Fr6Sr3MgCd2At18 (P21/c) by ML-r2SCAN (remark: without LO-TO splitting) -> maximum zone-center phonon frequency (no LO-TO splitting) 182 cm⁻¹